Machine-learning estimates, not calculations

[ML-r2SCAN+rVV10] Y₂C(0001) with a Ni₃Sn₄(20-1) overlayer: work per unit area to separate the interface into two free surfaces = 2.67 J/m2
[ML-r2SCAN+rVV10] CuPd(110) in contact with ThO₂(110) (remark: this method failed a lab check: a work of adhesion's change between two substrates): reversible work per unit area to separate the interface into two free surfaces = 1.41 J/m2
[ML-r2SCAN+rVV10] Pt₂Si₃(0001) with a fcc Co(111) overlayer: work per unit area to separate the interface into two free surfaces = 3.58 J/m2
[ML-r2SCAN+rVV10] TlSe(100) with a FePt(001) overlayer (remark: this method failed a lab check: work of separation): work per unit area to separate the interface into two free surfaces = 2.03 J/m2
[ML-r2SCAN+rVV10] Si(110) with a Cu₂ZnGeS₄(001) overlayer: work per unit area to separate the interface into two free surfaces = 0.95 J/m2
[ML-r2SCAN+rVV10] Fe(110) with a Mo₂N(001) overlayer: work per unit area to separate the interface into two free surfaces = 3.75 J/m2
[ML-r2SCAN+rVV10] TmAu(111) with a Sm(0001) overlayer: work per unit area to separate the interface into two free surfaces = 2.33 J/m2
[ML-r2SCAN+rVV10] K₂Te(111) with an YPt₃(100) overlayer (remark: this method failed a lab check: work of separation): work per unit area to separate the interface into two free surfaces = 1.12 J/m2